Rough figures, taken from calculations and perturbed at random

compound & space group & system & method & binding energy for P_Si(+1) + P_Si(+1) + e⁻ → P_Si–P_Si(+1) [eV] \\
\hline
4H-SiC & P63mc & one P atom in place of a host Si atom next to P substituting for Si & approximate HSE06 & -0.33 \\